Compound; Space group; Case; Method; Remark; Result
RbAs2F7; P1; at 300 K; ML-r²SCAN; -; frequency at which the normalised accumulated lattice thermal conductivity reaches 50% 30.1 cm⁻¹
Sc2Cu4TaPd; P-6m2; -; ML-r²SCAN; -; electronic DOS at the Fermi energy 0.578 per eV per atom
W (110) coating on B-ended ScB2 (0001); -; -; ML-r²SCAN+rVV10; this method failed a lab check; interfacial work of adhesion (bounded above by 2γ of the metal) 6.3 J m⁻²
PtPd2ZnO6; Cmmm; -; ML-r²SCAN; -; root-mean-square Fermi velocity 1.87 ×10⁵ m/s
Ag2CaGeS4; I-42m; -; ML-r²SCAN shifted to the HSE06 gap; -; refractive index n in the crystallographic c direction at λ = 589 nm 2.53
TlNbO4; P2/c; at 300 K; ML-r²SCAN; -; C_V/V 2.54 MJ/(m³ K)
Sc2Zn3Sn; Fmmm; -; ML-r²SCAN; -; universal anisotropy index A^U 0.29
Ir2ZnC; R-3m; -; ML-r²SCAN; -; maximum plasma frequency 6.23 eV
Ba2SrIn2Sn4; C2/m; -; ML-r²SCAN+rVV10; -; energy of the lowest-lying plasmon 10.9 eV
Ga2Ni4Mo; Cmmm; -; ML-r²SCAN; -; plasma frequency along the direction where it is lowest 3.73 eV
Rh2Zr2Sc; I4/mmm; -; ML-r²SCAN; -; stiffness coefficient c11 188 GPa
tau-Al2Ni21B6; -; -; ML-r²SCAN; -; lowest of the three principal unscreened plasma energies 2.66 eV